Estimated by a model fitted to DFT

Calculations on VIr3 (110) on top of Te2O5 (001) with ML-r2SCAN+rVV10 (remark: this method failed a lab check: work of separation) yield an ideal work of separation (W_sep) of 2.81 J m-2.
With ML-r2SCAN+rVV10, we obtain for TiIr3 (111) on top of Zn (0001) an ideal work of separation (W_sep) of 3.25 J m-2.
With ML-r2SCAN+rVV10, we obtain for P4/mmm TaRu(111) on Fm-3m Ac(110) an ideal work of separation (W_sep) of 3.49 J m-2.
Calculations on P4/mmm FePt(001) on R-3m KLaO2(0001) with ML-r2SCAN+rVV10 (remark: this method failed a lab check: work of separation) yield an ideal work of separation (W_sep) of 0.54 J m-2.
With ML-r2SCAN+rVV10, we obtain for P-3m1 TiTe2(0001) on P3112 V6C5(0001) an ideal work of separation (W_sep) of 0.87 J m-2.
Calculations on P-6m2 NbN(10-10) on P63/mmc Zr3Al3C5(0001) with ML-r2SCAN+rVV10 yield an ideal work of separation (W_sep) of 3.25 J m-2.
Calculations on DyH2 (110) on top of LuIr2 (110) with ML-r2SCAN+rVV10 yield an ideal work of separation (W_sep) of 3.09 J m-2.
Calculations on SnSe2 (0001) on top of Li2O (111) with ML-r2SCAN+rVV10 yield an ideal work of separation (W_sep) of 0.32 J m-2.
Calculations on Sn (110) on top of CuTe (001) with ML-r2SCAN+rVV10 yield an ideal work of separation (W_sep) of 0.49 J m-2.
Calculations on P4/mmm TiAl(101) on Pm-3m TiRe(111) with ML-r2SCAN+rVV10 yield an ideal work of separation (W_sep) of 4.51 J m-2.
Calculations on Cu (110) on top of HfSe2 (0001) with ML-r2SCAN+rVV10 (remark: this method failed a lab check: work of separation) yield an ideal work of separation (W_sep) of 0.99 J m-2.
With ML-r2SCAN+rVV10, we obtain for TiGa3 (001) on top of MgSe (100) (remark: this method failed a lab check: work of separation) an ideal work of separation (W_sep) of 1.48 J m-2.